Estimates, from a fitted model

# ML-estimated lattice thermal conductivity [W/(m K)]; ML-estimated thermal conductivity κ [W m⁻¹ K⁻¹]; ML-estimated enthalpy of formation [eV per atom]; ML-estimated Debye temperature [K]
La2ZnO4 2.85 2.71 -3.18 381
La0.89Os0.04Fe3.96Sb12.02 1.49 1.82 -0.22 310
KBaP 1.23 1.22 -0.88 205
Sr3Ga0.97Al0.03Sb3 1.00 1.06 -0.97 214
K2Te0.4Se0.6 1.85 2.19 -1.29 180
OsPtSb6 2.53 3.10 -0.31 233
Al2Te4.9Ti0.1O13 1.71 1.90 -1.74 331
SmMo2Rh10 (I4/mmm, #139) 7.1 22.1 -0.24 379